Estimates from a network trained on simulations for known or invented materials (not calculations).

When orthorhombic Cu3Al (001) with a cubic Ac (111) overlayer is calculated with ML-r2SCAN+rVV10 (remark: this method failed a lab check), the separation work is 2.4 J m⁻². We ran ML-r2SCAN+rVV10 on cubic Ca3SnO (110) with an orthorhombic CdP2 (100) overlayer (remark: this method failed a lab check) and found that its separation work is 1.1 J m⁻². When orthorhombic RuAl2 (001) with a cubic C (111) overlayer is calculated with ML-r2SCAN+rVV10 (remark: this method failed a lab check), the separation work is 5.0 J m⁻². When tetragonal SnO2 (110) with a rhombohedral CaCN2 (11-20) overlayer is calculated with ML-r2SCAN+rVV10 (remark: this method failed a lab check), the separation work is 1.2 J m⁻². When cubic SrF2 (111) with a trigonal Er2O2Se (0001) overlayer is calculated with ML-r2SCAN+rVV10 (remark: this method failed a lab check), the separation work is 1.3 J m⁻². When rhombohedral RbLuSe2 (10-11) with an orthorhombic Sb2Se3 (101) overlayer is calculated with ML-r2SCAN+rVV10 (remark: this method failed a lab check), the separation work is 0.4 J m⁻². We ran ML-r2SCAN+rVV10 on trigonal SiTe2 (0001) with a W (111) (Pm-3n) overlayer (remark: this method failed a lab check) and found that its separation work is 3.2 J m⁻². We ran ML-r2SCAN+rVV10 on orthorhombic Sr3SiO (010) with an orthorhombic LaAsTe (001) overlayer (remark: this method failed a lab check) and found that its separation work is 1.2 J m⁻². When cubic RuAl (100) with a cubic Au (100) overlayer is calculated with ML-r2SCAN+rVV10 (remark: this method failed a lab check), the separation work is 4.1 J m⁻². When tetragonal MgGeP2 (110) with a cubic PrMg (100) overlayer is calculated with ML-r2SCAN+rVV10 (remark: this method failed a lab check), the separation work is 2.6 J m⁻². When tetragonal VNi3 (112) with a hexagonal Ti (0001) overlayer is calculated with ML-r2SCAN+rVV10 (remark: this method failed a lab check), the separation work is 5.3 J m⁻². We ran ML-r2SCAN+rVV10 on tetragonal LaCuOS (101) with a monoclinic Zn2V2O7 (110) overlayer, lattice match 2 (remark: this method failed a lab check) and found that its separation work is 1.0 J m⁻². We ran ML-r2SCAN+rVV10 on orthorhombic Ba2PdF6 (100) with a tetragonal ZrH2 (101) overlayer, lattice match 2 (remark: this method failed a lab check) and found that its separation work is 1.3 J m⁻². When monoclinic ZnWO4 (010) with a triclinic Bi4O7 (010) overlayer is calculated with ML-r2SCAN+rVV10 (remark: this method failed a lab check), the separation work is 0.6 J m⁻². When P-3m1 MgAl2C2(10-11) on F-43m CdSe(100) is calculated with ML-r2SCAN+rVV10 (remark: this method failed a lab check), the separation work is 0.8 J m⁻². When rhombohedral Bi2Se3 (0001) with a monoclinic Ag2SiS3 (001) overlayer is calculated with ML-r2SCAN+rVV10 (remark: this method failed a lab check), the separation work is 0.3 J m⁻². We ran ML-r2SCAN+rVV10 on orthorhombic Sr3GeO (100) with a tetragonal Ca4P2O (101) overlayer (remark: this method failed a lab check) and found that its separation work is 1.3 J m⁻². We ran ML-r2SCAN+rVV10 on orthorhombic MgB4 (100) with a monoclinic MoO2 (010) overlayer (remark: this method failed a lab check) and found that its separation work is 1.4 J m⁻². When R-3 ZnPtF6(01-12) on F-43m InP(110) is calculated with ML-r2SCAN+rVV10 (remark: this method failed a lab check), the separation work is 0.7 J m⁻². We ran ML-r2SCAN+rVV10 on P63/m Ti3Se4(10-10) on Im-3m Cs(110) (remark: this method failed a lab check) and found that its separation work is 0.8 J m⁻². When hexagonal BeO (10-10) with an orthorhombic Y3TaO7 (110) overlayer is calculated with ML-r2SCAN+rVV10 (remark: this method failed a lab check), the separation work is 1.5 J m⁻². When cubic InP (110) with a cubic La (111) overlayer is calculated with ML-r2SCAN+rVV10 (remark: this method failed a lab check), the separation work is 2.3 J m⁻². We ran ML-r2SCAN+rVV10 on cubic GaP (110) with an orthorhombic NiGe (001) overlayer (remark: this method failed a lab check) and found that its separation work is 1.4 J m⁻². We ran ML-r2SCAN+rVV10 on hexagonal NbN (10-10) with a monoclinic Lu2SiO5 (20-1) overlayer (remark: this method failed a lab check) and found that its separation work is 1.2 J m⁻².